ML estimates (not calculations):

Within ML-HSE, Li on Zn's site in Cu2ZnGeTe4 (I-4) (remark: further charges may be stable) is found to have a trap level Et − Ev (0/−) of 0.03 eV.
Within ML-r2SCAN+rVV10, PbTi3O7(100) (P2_1/m) covered by niobium(100) (Im-3m) (remark: this method failed a lab check) is found to have a work per unit area to separate the interface into two free surfaces of 1.96 J m-2.
Ca3InAs3 (I4122) was studied in ML-r2SCAN+rVV10, where its me* equals 0.36 mₑ.
Ta8Ir (I4/mmm) was studied in ML-r2SCAN+rVV10, where its predicted band gap equals 0.00 eV.
MoP2 (#187) was studied in ML-r²SCAN, where its κL (avg., isotopically pure, 300 K, r2SCAN-BTE) equals 85 W/(m K).
amorphous In30Ga18Te52 was studied in ML-r²SCAN (remark: a learned potential made the glass), where its low-frequency dielectric constant equals 20.0.
MnF3 (#15) was studied in ML-r2SCAN+U, where its predicted band gap equals 0.78 eV.
Within ML-r²SCAN, Ru3Os on hafnium oxide (remark: a learned potential made the glass; this method failed a lab check) is found to have a gate electrode EWF of 4.38 eV.
Cs2LiYI6 (#225) was studied in ML-HSE, where its predicted band gap equals 4.00 eV.
A neutral vacancy on the Ti sublattice (V_Ti) in TiRhP (#62) (at the Ti-rich extreme) was studied in ML-r2SCAN+rVV10, where its formation energy E_f equals 3.16 eV.
Ti0.2Hf0.8O2/germanium was studied in ML-r2SCAN with hybrid band edges, after melting in r2SCAN (remark: this method failed a lab check), where its electron barrier height equals 2.10 eV.
Zr in Al at 650 K was studied in ML-r²SCAN, where its grain boundary segregation free energy equals -0.43 eV.
Within ML-r²SCAN, Sn8Se7S (#2) is found to have a high-frequency dielectric constant ε∞ of 14.6.
zinc oxide (10-10) (P6_3mc) covered by yttrium orthovanadate (100) (I4_1/amd) was studied in ML-r2SCAN+rVV10 (remark: this method failed a lab check), where its work per unit area to separate the interface into two free surfaces equals 1.02 J m-2.
Within ML-r2SCAN and r2SCAN+rVV10, CsGd2CuSe4 (#63) is found to have a high-frequency dielectric constant ε∞ of 6.70.
Within ML-r²SCAN, TiNbNi4 (#191) is found to have a predicted band gap of 0.00 eV.